Properties predicted by machine learning for materials that may not exist (not calculations).

* 2L-TaFe2Te3: ML-r2SCAN+rVV10 (remark: this method failed a lab check) work of separation 0.340 J/m²
* triclinic Mg2ZnSe2O [No. 1]: ML-HSE06+D3 estimated band gap 3.15 eV
* Fr6KRb2Sb3 [C2/m]: ML-r2SCAN+rVV10 mean lattice thermal conductivity with one isotope of each element at 300 K by the Boltzmann equation in r2SCAN 0.307 W/(m K)
* orthorhombic LiAlCdSnTe4 [No. 47]: ML-r2SCAN+rVV10 estimated band gap 0.24 eV
* V2GaC(0001) [P63/mmc] deposited on InGaSb2(001) [P-4m2] [zincblende (100)]: ML-r2SCAN+rVV10 with HSE06 band edges (remark: this method failed a lab check) electron barrier 0.07 eV
* tetragonal Sr2GeO4 [No. 139], temp. 300 K: ML-r2SCAN isotopically pure lattice thermal conductivity 9.7 W/(m K)
* ScRuNOF6 [Cm]: ML-r2SCAN shear modulus 17.1 GPa
* La3Au in contact with a-ZrO2, with 7 interfacial O atoms per nm²: ML-r2SCAN (remark: a learned potential made the glass; this method failed a lab check) effective work function 3.53 eV
* NaLa2IrO6 [P21/c]: ML-r2SCAN mean electron effective mass 10.6 electron masses
* Ge0.90625Si0.09375/AlSb0.25As0.75 heterostructure, coherently strained to (001)-oriented Si0.75Ge0.25: ML-HSE06 + SOC (remark: this method failed a lab check) electron barrier from the first layer into the second -0.28 eV
* amorphous Ta43La33Hf24 oxynitride with 9% N: ML-r2SCAN (remark: a learned potential made the glass) static dielectric constant 21.5
* non-crystalline Zn0.44Ga0.44In0.12O1.28: ML-r2SCAN (remark: a learned potential made the glass) static dielectric constant 12.6
* amorphous Co42Te58: ML-r2SCAN+rVV10 (remark: a learned potential made the glass) Young's modulus 37.6 GPa
* ScZrCoGe2 [C2/m], (20-1) surface: ML-r2SCAN work function 3.29 eV
* amorphous Nb70Ta17Na13 oxide: ML-r2SCAN with HSE06's shift (remark: a learned potential made the glass; this method failed a lab check) estimated Tauc gap 4.21 eV
* CuPd(110) on LaInO3(100) (orthorhombic perovskite structure): ML-r2SCAN+rVV10 with HSE06 band edges electron barrier 1.91 eV